Machine-learning estimates, not calculations

At the estimated r2SCAN+rVV10 level, monoclinic NbSb2 (10-1) on top of D022 NbGa3 (001) shows a work of separation of 1.8 J/m².

At the estimated r2SCAN+rVV10 level, P-43m Cu3NbS4(100) on I41/a SrWO4(001) shows a work of separation of 0.7 J/m².

According to estimated r2SCAN+rVV10, P4/mmm BaNb4O6(001) on P4/mmm NbRu(101) has a work of separation of 2.7 J/m².

At the estimated r2SCAN+rVV10 level, P63/mmc LiNbO2(0001) on Immm Na2PtO2(011) shows a work of separation of 1.8 J/m².

According to estimated r2SCAN+rVV10, hexagonal Ti (0001) on top of cubic LaNi2 (111) has a work of separation of 2.9 J/m².

According to estimated r2SCAN+rVV10, P21/c Co2Al9(001) on Fm-3m TiN(100) has a work of separation of 2 J/m².

According to estimated r2SCAN+rVV10, rhombohedral CaPdF6 (01-12) on top of rhombohedral CdCl2 (0001) has a work of separation of 0.1 J/m².

At the estimated r2SCAN+rVV10 level, fcc Ni (111) on top of zircon-type HfSiO4 (101) (remark: this method failed a lab check: work of separation) shows a work of separation of 1.4 J/m².

At the estimated r2SCAN+rVV10 level, SnSe (100) [Pnma] on top of trigonal MgCl2 (0001) shows a work of separation of 0.2 J/m².

According to estimated r2SCAN+rVV10, orthorhombic W2C (111) on top of rhombohedral MgPdF6 (01-12) (remark: this method failed a lab check: work of separation) has a work of separation of 4.1 J/m².

At the estimated r2SCAN+rVV10 level, rock-salt HoS (100) on top of cubic ScPt (110) shows a work of separation of 1.6 J/m².

According to estimated r2SCAN+rVV10, β-Mo2N (001) on top of cubic CdSe (100) (remark: this method failed a lab check: work of separation) has a work of separation of 1.9 J/m².

According to estimated r2SCAN+rVV10, tetragonal SrCu2O2 (100) on top of palmierite-type Sr3V2O8 (0001) has a work of separation of 1.1 J/m².

At the estimated r2SCAN+rVV10 level, Sr(001) on Ta2C(01−12) (anti-CdI2 structure) (remark: this method has passed no lab check, and failed one on pairs that react) shows a work of separation of 1.7 J/m².

According to estimated r2SCAN+rVV10, P41212 Ti5Si4(100) on P-3m1 Nd2O2S(0001) (remark: this method failed a lab check: work of separation) has a work of separation of 1.8 J/m².

According to estimated r2SCAN+rVV10, tetragonal PdHg (110) on top of β-Mo2N (100) has a work of separation of 2.8 J/m².

At the estimated r2SCAN+rVV10 level, Im-3m K(100) on P21/c La2Si2O7(011) (remark: this method failed a lab check: work of separation) shows a work of separation of 0.9 J/m².

According to estimated r2SCAN+rVV10, cubic CsPbBr3 (100) on top of orthorhombic SrHfO3 (001) has a work of separation of 0.8 J/m².

At the estimated r2SCAN+rVV10 level, P-62m Pd2Si(11-21) on P63/m Nb3Te4(10-10) shows a work of separation of 1.5 J/m².

At the estimated r2SCAN+rVV10 level, L10 MnPt (101) on top of 413 MAX phase AlTi4N3 (0001) shows a work of separation of 4.6 J/m².

According to estimated r2SCAN+rVV10, body-centered tetragonal In (101) on top of trigonal ZrS2 (0001) (remark: this method failed a lab check: work of separation) has a work of separation of 0.5 J/m².

According to estimated r2SCAN+rVV10, cubic PtSn2 (111) on top of tetragonal Th2N2Te (103) (remark: this method failed a lab check: work of separation) has a work of separation of 0.9 J/m².

According to estimated r2SCAN+rVV10, Al(001) on TiO2(100) (rutile structure) (remark: this method failed a lab check: a work of adhesion's change between two substrates) has a work of separation of 1.2 J/m².

According to estimated r2SCAN+rVV10, A15 Nb3Au (110) on top of wurtzite-derived Zn2PN3 (100) (remark: this method failed a lab check: work of separation) has a work of separation of 2.9 J/m².